Surrogate-model predictions

formula, space group, system, theory, result
baddeleyite-type HfO2, -, complex of substitutional barium on the hafnium site and the vanadium interstitial, ML-predicted HSE06 hybrid DFT, pairing energy for Ba_Hf′′ + vanadium_i^••• -> (Ba_Hf-vanadium_i)^• (positive if bound) 2.01 eV
InGaZnO4, P2/m, "complex of N in place of one O atom and an extra, interstitial Fe atom, an ordered alloy", ML-estimated HSE06, defect-pair binding energy for N_O(+4) + Fe_i(+3) → N_O–Fe_i(+7) -2.29 eV
4H-SiC, -, Ge_C-Mg_Si pair, surrogate HSE06, "complex binding energy, Ge_C(+1) + Mg_Si(+1) → Ge_C–Mg_Si(+2) 1.43 eV"
rutile GeO2, -, Al on Ge's site next to Na on Ge's site, estimated HSE06, binding energy with pair and constituents neutral 1.12 eV
wurtzite AlN, -, Mn_Al-C_i complex, ML-HSE06, binding energy of the 0 complex 1.67 eV
cubic GaAs, -, In in place of one Ga atom next to Sn at a Ga site, estimated HSE06, neutral-state association energy -0.02 eV
rutile SnO2, -, Al on Sn's site next to interstitial Ni, surrogate HSE06, charge-conserving binding energy for Al_Sn(-1) + Ni_i(+1) → Al_Sn–Ni_i(0) 0.97 eV
α-quartz SiO2, -, nearest-neighbor pair of N in place of one O atom and Ca at a Si site, ML-estimated HSE06, pair binding energy (Ca_Si(+1) + N_O(+1) → Ca_Si–N_O(+2)) 3.93 eV
β-Ga2O3, -, B_Ga-V_O pair, ML-HSE06, complex binding energy with E_F at mid-gap 1.14 eV
wurtzite ZnO, -, Sc occupying one Zn site next to a single O atom replacing Zn, estimated HSE06, energy released by the reaction O_Zn(+1) + Sc_Zn(+1) → O_Zn–Sc_Zn(+2) 0.14 eV
zinc-blende GaP, -, Cd_Ga substitution paired with a potassium interstitial, ML-HSE06, binding energy (positive if they attract) (Cd_Ga(-1) + K_i(+1) → Cd_Ga–K_i(0)) 0.52 eV
C, Fd-3m, N at a C site paired with a Cu interstitial, surrogate HSE06, association energy for N_C(-1) + Cu_i(0) → N_C–Cu_i(-1) 2.59 eV
zinc-blende InP, -, As on the P sublattice adjacent to the S_P substitutional defect, ML-estimated HSE06, reaction energy gain for As_P(0) + S_P(+1) → As_P–S_P(+1) -0.03 eV
cubic Y2O3, Ia-3, nearest-neighbor pair of nitrogen substituting for oxygen and carbon in place of one oxygen atom, surrogate HSE06, binding energy (positive if they attract) (C_O(-2) + N_O(-1) → C_O–N_O(-3)) -0.44 eV
monoclinic ZrO2, P21/c, substitutional Cl on the O site paired with the Na_Zr substitutional defect at nearest-neighbour distance, ML-predicted HSE06, Fermi-level-dependent binding energy at mid-gap 1.6 eV
orthorhombic Si2N2O, -, Ga substituting for N and F substituting for N on neighbouring sites, surrogate HSE06, Fermi-level-dependent binding energy at the conduction band's bottom -0.59 eV
zinc-blende AlAs, F-43m, nearest-neighbor pair of a Zn_Al substitution and calcium at an aluminum site, estimated HSE06, binding energy (positive if they attract) (Fermi level at the conduction band's bottom) -0.34 eV